Learned estimates of DFT results.

Co₄H₉C₈BrN₁₂O (#15) / ML-HSE06 / estimated Eg 3.81 eV
a-SiAsSe (atomic ratio Si:As:Se = 12:36:52) / an ML model of a learned potential / ρ 3.81 g/cm³
a-SiO₂/(Be,Th)Ox/a-HfO₂ (Be:Th = 75:25 in the interlayer) / ML-r2SCAN (remark: a learned potential made the glass; this method failed a lab check; the HfO2 is largely crystalline) / Vth change -0.070 V
Ga₃LaSiC₄ (#87) / ML-r2SCAN / bulk modulus K 157 GPa